Learned estimates of DFT results for possibly hypothetical materials (not simulated directly).

ML-r2SCAN run on Zr₃₆Al₉B₁₆C₈ in P6₃/mcm, No. 193, neutral Al vacancy (VAl) finished: change of the net moment by a vacancy = 0.00 μB
ML-r2SCAN run on Ca₂FeZn₃ in C2/m, No. 12 finished: reflectance (550 nm) = 62 %
ML-r2SCAN run on SrMoN2 in P63mc finished: zero point energy = 66 meV/atom
ML-r2SCAN run on CeCa₅ in Amm2, No. 38 finished: magnetic moment = 0.00 μB/atom